Surrogate-model predictions

Crystal & Case & Functional & Remark & Result \\
\hline
monoclinic HfO2 & nearest-neighbor pair of Sn in place of one Hf atom and a Hf_O substitution & surrogate HSE06 & shallow levels aren't counted & +6/+4 charge-state transition energy above the VBM 1.88 eV \\
4H-SiC & complex of Al in place of one C atom and Sb replacing a C atom & ML-predicted HSE06 & shallow levels aren't counted & transition level above valence band (+1/0) 1.33 eV \\